Estimates for ideal, clean interfaces

Within estimated r2SCAN+rVV10, LaSeF(0001) (P63/mmc) grown on InP(111)A (F-43m) is found to have an interface separation energy of 0.94 J m⁻².
TaGe2(10-11) (P6222) grown on TeO2(100) (P41212) was studied in estimated r2SCAN+rVV10 (remark: this method failed a lab check: work of separation), where its interface separation energy equals 1.04 J m⁻².
ZrIr3(110) (Pm-3m) grown on Ir(100) (Fm-3m) was studied in estimated r2SCAN+rVV10, where its interface separation energy equals 5.94 J m⁻².
a Sr(111)/Al-terminated AlB2(0001) stack was studied in estimated r2SCAN+rVV10 (remark: this method has passed no lab check, and failed one on pairs that react), where its work of interfacial separation per unit area equals 1.42 J m⁻².
NiGe(001) (Pnma) grown on KF(100) (Fm-3m) was studied in estimated r2SCAN+rVV10 (remark: this method failed a lab check: work of separation), where its interface separation energy equals 0.35 J m⁻².
FeNi3(110) (Pm-3m) grown on RuGa2(111) (Fddd) was studied in estimated r2SCAN+rVV10 (remark: this method failed a lab check: work of separation), where its interface separation energy equals 3.2 J m⁻².
Within estimated r2SCAN+rVV10, GaSe(0001) (P63/mmc) grown on WS2(0001) (P63/mmc) is found to have an interface separation energy of 0.28 J m⁻².
TiAlN2(001) (P4/mmm) [rock salt (100)] grown on Cs2TeBr6(100) (Fm-3m) was studied in estimated r2SCAN+rVV10 (remark: this method failed a lab check: work of separation), where its interface separation energy equals 0.37 J m⁻².
I4/m Ti4O5(100) on Fm-3m Ag(110) was studied in estimated r2SCAN+rVV10, where its interface separation energy equals 1.51 J m⁻².
Within estimated r2SCAN+rVV10, Cu(111) (Fm-3m) grown on KLaS2(10-14) (R-3m) (remark: this method failed a lab check: work of separation) is found to have an interface separation energy of 0.84 J m⁻².
Within estimated r2SCAN+rVV10, BeTe(100) (F-43m) grown on HfO2(100) (Pca21) is found to have an interface separation energy of 1.23 J m⁻².
a Ru(0001)/HfSi2(111) stack was studied in estimated r2SCAN+rVV10 (remark: this method has passed no lab check, and failed one on pairs that react), where its work of interfacial separation per unit area equals 4.78 J m⁻².